{"formula": "triclinic Ba₈Si₂B₂IrO₁₇", "sg": "P1̄, no. 2", "xc": "ML-DFT (r2SCAN)", "E [GPa]": 90}